Surrogate-model predictions

- I4/m Ba2CaWO6(001) on Fm-3m CsF(100): ML-predicted r²SCAN+rVV10 work of separation per unit area 1.3 J/m^2
- film of hexagonal Re(10-10) on trigonal Ni₂In₃(10-10): ML-predicted r²SCAN+rVV10 work of separation per unit area 4.2 J/m^2
- film of cubic PbTe(110) on rhombohedral CuGaO₂(01-12): ML-predicted r²SCAN+rVV10 work of separation per unit area 0.5 J/m^2
- film of tetragonal TaRu(101) on wurtzite-derived Zn₂PN₃(100): ML-predicted r²SCAN+rVV10 (remark: this method failed a lab check: work of separation) work of separation per unit area 2.6 J/m^2
- film of rhombohedral Ni₃S₂(01-12) on hexagonal ZnO(11-20): ML-predicted r²SCAN+rVV10 (remark: this method failed a lab check: work of separation) work of separation per unit area 1.5 J/m^2
- film of rhombohedral B(01-12) on orthorhombic Sr₂Si(100): ML-predicted r²SCAN+rVV10 work of separation per unit area 2.3 J/m^2
- film of monoclinic HfS₃(001) on trigonal Ge₂Sb₂Te₅(0001): ML-predicted r²SCAN+rVV10 work of separation per unit area 0.3 J/m^2
- film of hexagonal Tm(10-11) on cubic HfC(100): ML-predicted r²SCAN+rVV10 work of separation per unit area 2.7 J/m^2
- film of Td-TaIrTe₄(001) on tetragonal TiAl₃(101): ML-predicted r²SCAN+rVV10 work of separation per unit area 1.1 J/m^2
- film of tetragonal Hf₃Te₂(001) on cubic GaSb(110): ML-predicted r²SCAN+rVV10 (remark: this method failed a lab check: work of separation) work of separation per unit area 0.3 J/m^2
- P63mc ZnO(10-10) on Pmn21 Cu2HgSiS4(110): ML-predicted r²SCAN+rVV10 work of separation per unit area 0.7 J/m^2
- film of cubic FeRh(110) on Cu3Au-type VIr₃(100): ML-predicted r²SCAN+rVV10 work of separation per unit area 5.3 J/m^2
- film of monoclinic Pd₇Se₂(10-1) on tetragonal ZrSiSe(001): ML-predicted r²SCAN+rVV10 work of separation per unit area 1.1 J/m^2
- film of cubic TiN(100) on tetragonal CdSnAs₂(100): ML-predicted r²SCAN+rVV10 (remark: this method failed a lab check: work of separation) work of separation per unit area 0.6 J/m^2
- P6/mmm ScB2(10-11) on Pmmn Cu3Sn(021): ML-predicted r²SCAN+rVV10 work of separation per unit area 2.6 J/m^2
- film of cubic LaPb₃(111) on hexagonal GaS(0001): ML-predicted r²SCAN+rVV10 (remark: this method failed a lab check: work of separation) work of separation per unit area 0.4 J/m^2